According to ML-r2SCAN+U shifted to the HSE06 gap, Li2MgMnF6 (space group R3) has an index of refraction for c-polarized light (589 nm) of 1.42.
At the ML-r2SCAN shifted to the HSE06 gap level, BaLa2O4 (space group R-3m, #166) shows an index of refraction for c-polarized light (589 nm) of 2.02.
According to ML-r2SCAN+rVV10 shifted to the HSE06 gap, NaPaAs2 (space group R-3m, #166) has an index of refraction for c-polarized light (589 nm) of 3.66.
According to ML-r2SCAN+rVV10 shifted to the HSE06 gap, InBiB6S7Br6F (space group P3m1, #156) has an index of refraction for c-polarized light (589 nm) of 2.26.
According to ML-r2SCAN+rVV10 shifted to the HSE06 gap, MnCd6Bi4Te2Se11 (space group Cc, #9) has an index of refraction for c-polarized light (589 nm) of 3.73.
At the ML-r2SCAN+U shifted to the HSE06 gap level, FeHfSbO6 (space group P1, #1) shows an index of refraction for c-polarized light (589 nm) of 2.12.
According to ML-r2SCAN+rVV10 shifted to the HSE06 gap, BrF5 (space group Cmc21, #36) has an index of refraction for c-polarized light (589 nm) of 1.71.
At the ML-r2SCAN+U+rVV10 shifted to the HSE06 gap level, Ca3MnI8 (space group R-3m, #166) shows an index of refraction for c-polarized light (589 nm) of 2.03.
According to ML-r2SCAN shifted to the HSE06 gap, KBe2(BO3)F2 (space group R32, #155) has an index of refraction for c-polarized light (589 nm) of 1.43.
According to ML-r2SCAN shifted to the HSE06 gap, CsVO2(SeO4) (space group Pbcm, #57) has an index of refraction for c-polarized light (589 nm) of 1.93.
At the ML-r2SCAN shifted to the HSE06 gap level, K3Yb(BO3)2 (space group Pnnm, #58) shows an index of refraction for c-polarized light (589 nm) of 1.57.
At the ML-r2SCAN shifted to the HSE06 gap level, Ga2Ti2O7 (space group C2/m, #12) shows an index of refraction for c-polarized light (589 nm) of 2.06.
At the ML-r2SCAN+rVV10 shifted to the HSE06 gap level, Sr8Sb5Br (space group I-4, #82) shows an index of refraction for c-polarized light (589 nm) of 3.82.
At the ML-r2SCAN shifted to the HSE06 gap level, Ba2AlO4 (space group P4122, #91) shows an index of refraction for c-polarized light (589 nm) of 2.03.
At the ML-r2SCAN+U shifted to the HSE06 gap level, CaY8Mg3Fe4O24 (space group P-1, #2) shows an index of refraction for c-polarized light (589 nm) of 2.39.
At the ML-r2SCAN shifted to the HSE06 gap level, Rb2Y2Ga2O7 (space group P-3m1, #164) shows an index of refraction for c-polarized light (589 nm) of 1.80.